amorphous As49Ga24Se27 by ML-r²SCAN (remark: a learned potential made the glass) → static dielectric constant 14.5
BaOs2Pd2Si4 in P-4 by ML-r²SCAN → shear modulus 64 GPa
c-BN(110) deposited on hexagonal CrSi2(10-10) by ML-r2SCAN+rVV10 (remark: this method failed a lab check) → work of separation 1.92 J/m²
Al(001)/VN(110) interface by ML-r2SCAN+rVV10 (remark: this method failed a lab check) → work of separation 2.87 J/m²
Be4SeS3 in P-43m by ML-HSE06 → electronic permittivity 5.03
cation-ordered rock-salt Li3NbO4(100)/monoclinic Nb2O5(100) heterostructure by ML-r2SCAN+rVV10 with HSE06 band edges → valence offset (film less substrate) -0.10 eV
tetragonal HfAgPt6 in P4/mmm by ML-r²SCAN → plasma frequency 5.02 eV
a-SiO2/(Mg,Rb)Ox/a-HfO2 (Mg:Rb = 50:50 in the interlayer) by ML-r²SCAN (remark: a learned potential made the glass; this method failed a lab check; the HfO2 is largely crystalline) → threshold shift -1.282 V
rhombohedral Sr3Pt8Sn in R3m, Pt/Sn site exchange, charge: 0 by ML-r²SCAN → energy to exchange two nearby atoms 0.80 eV
cubic Ca4TiAs4 in P-43n, V_Ti, under the most favorable growth conditions for the defect by ML-r2SCAN with HSE06 band edges (remark: further charges may be stable) → formation energy with Fermi level in mid gap 2.07 eV
orthorhombic Rh3Zn2Au in Cmmm by ML-r²SCAN → plasma frequency 5.40 eV
cubic RhSn(110) surface in Pm-3m by ML-RPBE → adsorption energy of H by RPBE -0.02 eV
Pb0.5Sr0.5TiO3/Sr0.5Ba0.5HfO3 heterojunction, coherently strained to (001)-oriented BaSn0.5Ti0.5O3 by an ML model of a dielectric-dependent hybrid + SOC (remark: this method failed a lab check) → hole barrier from the first layer into the second 1.32 eV
Y2Mg3Al2In3Ag in P21/m by ML-r²SCAN → plasma frequency 3.35 eV
tetragonal MgMn2Ir2CuAl2 in P-4m2 by ML-r²SCAN → bulk modulus 157 GPa
monoclinic Sn3CaP2Cl2 in Cm by ML-r²SCAN → mean electron mass 0.31 m_e
orthorhombic LiBe2AlS4 in Pmn2_1, diffusion of interstitial Be, ion charge: 2, path: the easiest by ML-r2SCAN on a learned potential's paths → migration barrier 0.71 eV
rhombohedral Y2C(0001) deposited on tetragonal CaMoO4(001) by ML-r2SCAN+rVV10 (remark: this method failed a lab check) → work of separation 2.60 J/m²
Ga0.5In0.5As/In0.5Al0.5As0.5625P0.4375 heterojunction, coherently strained to (001)-oriented GaAs by ML-HSE06 + SOC (remark: this method failed a lab check) → electron barrier from the first layer into the second 0.61 eV
amorphous 71.6HfO2-23.2MgO-3.7Nb2O5-1.6Al2O3 (mol%) by ML-r2SCAN+rVV10 (remark: a learned potential made the glass) → density 8.02 g/cm³
orthorhombic MgRuSe4 in Pna2_1 by ML-HSE06 → predicted band gap 1.38 eV
tetragonal CuInAlTe4(001) surface in P4/nmm by ML-r2SCAN+rVV10 → surface energy 0.19 J/m2
tetragonal DyW in P4/nmm by ML-r²SCAN → plasma frequency 3.78 eV
hexagonal SrAl(0001) surface in P6_3/mmc by ML-r2SCAN+rVV10 → work function 2.73 eV
monoclinic C14H26N2O8 in C2 by ML-HSE06 → electronic permittivity 2.40
amorphous Mg93Ca7 oxide by ML-r2SCAN+rVV10 (remark: a learned potential made the glass) → formation energy -2.82 eV/atom
monoclinic CaBiGaO5 in C2/c, neutral V_Bi, in the bismuth-rich limit by ML-r²SCAN → defect formation energy 8.33 eV
rhombohedral GaBO3(10-14) deposited on orthorhombic InGaN2(010) [wurtzite (10-10)] by ML-r2SCAN+rVV10 (remark: this method failed a lab check) → work of separation 1.14 J/m²
Rb2PH in Pnma by ML-r2SCAN+rVV10 → hole mass 3.4 m_e
hexagonal CePdAs in P6_3/mmc by ML-r2SCAN+rVV10 → predicted band gap 0.00 eV
monoclinic K3Rb2AgH3Br7 in C2/m by ML-r2SCAN+rVV10 → predicted band gap 3.87 eV
orthorhombic CsAg2VSeS3 in Pna2_1 by ML-r2SCAN+rVV10 → predicted band gap 1.02 eV